Q: What does ML-HSE06 give for a-La22.4Ga17.6O60 (remark: a learned potential made the glass)?
A: The predicted E_g including tail states is 4.71 eV.

Task: estimate the ML-HSE06 result for KSn3OsF3 (space group Pm-3m).
Answer: predicted VBM–CBM gap 2.00 eV

Q: What does ML-r²SCAN, quasi-harmonic to first order give for TaWH2 (space group R-3m)?
A: The r²SCAN orientation-averaged coefficient of linear thermal expansion at 300 K is 7.3 ×10⁻⁶ K⁻¹.

Task: estimate the ML-r²SCAN+rVV10 result for inverse spinel CdIn2S4 (space group Imma) (remark: without LO-TO splitting).
Answer: ω_max(Γ) 352 cm⁻¹

Task: estimate the ML-r2SCAN result for Y3Si5/3C-SiC (110).
Answer: interfacial energy 1.98 J/m^2

Q: What does ML-r²SCAN+rVV10 give for monolayer α-In2Se3 (octahedral In down) on NiSi2(111)?
A: The W_ad (unrelaxed) is 0.80 J/m^2.

Task: estimate the ML-r2SCAN result for MgV2ZnO7 (space group P2_1/c).
Answer: incompressibility 86 GPa

Task: estimate the ML-r²SCAN+rVV10 result for Cs3Sb (space group Imm2) (remark: without LO-TO splitting).
Answer: ω_max(Γ) 107 cm⁻¹

Q: What does ML-r2SCAN give for ordered Ta0.5Nb0.5P (space group Amm2)?
A: The ħω_p is 1.86 eV.

Q: What does ML-HSE06 give for Cl at the O position in Mg7Be7TeSO12 (space group C2/m) (remark: further charges may be stable)?
A: The (+1/0) thermodynamic transition level above the valence band edge is 3.79 eV.

Q: What does ML-r²SCAN+rVV10 give for a neutral vacancy on the Sb sublattice in Rb2ZrSb2Te6 (space group C2/m) (Sb-rich)?
A: The formation enthalpy is 2.01 eV.

Q: What does ML-r²SCAN with HSE06 band edges give for ZrOs/6H-SiC (0001) (remark: this method failed a lab check)?
A: The electron barrier height is 1.09 eV.

Task: estimate the ML-r2SCAN result for AgCd2AlS4 (space group Pmn2_1) (at 300 K).
Answer: isotopically pure lattice thermal conductivity 1.83 W/mK

Task: estimate the ML-r2SCAN result for LaRuIr3As4 (space group Pma2).
Answer: predicted VBM–CBM gap 0.00 eV

Task: estimate the ML-r²SCAN with hybrid band edges result for an a-SnO1.45N0.36/4H-SiC stack (remark: a learned potential made the glass; this method failed a lab check).
Answer: ΔE_c (Sn1O1.45N0.36 minus 4H-SiC) -1.63 eV

Task: estimate the ML-BEEF-vdW, on RPBE's structures result for a (201) slab of Pr6In2FeCo7 (space group P4/mbm).
Answer: E_ads(Cl) from BEEF-vdW -2.48 eV

Q: What does ML-r²SCAN+rVV10 give for ScPt (110) [Pm-3m] grown on BaSe (100) [Fm-3m] (remark: this method failed a lab check)?
A: The work of separation per unit area is 0.88 J/m^2.

Q: What does ML-r²SCAN+rVV10 give for Zn4InAsSe4 (space group P1)?
A: The predicted VBM–CBM gap is 1.34 eV.

Task: estimate the ML-r²SCAN+rVV10 result for C4H14CdF2N2O5S (space group P21).
Answer: m_h* 9.2 m_0

Task: estimate the ML-r²SCAN+rVV10 with HSE06 band edges result for a NbO (110) [Pm-3m] contact on BaPdS2 (110) [Cmcm] (remark: this method failed a lab check).
Answer: electron barrier height -0.02 eV

Q: What does ML-r²SCAN+U give for NbAlV4O12 (space group C2)?
A: The incompressibility is 126 GPa.

Task: estimate the ML-r²SCAN with HSE06 band edges result for NbPd3 on ZnSe(110) (remark: this method failed a lab check).
Answer: electron barrier height 0.91 eV

Task: estimate the ML-r2SCAN result for Zr2Ti (space group Pnma) (remark: without LO-TO splitting).
Answer: ω_max(Γ) 210 cm⁻¹

Task: estimate the ML-r2SCAN result for CaMgIr12PdPt (space group I-42m).
Answer: predicted VBM–CBM gap 0.00 eV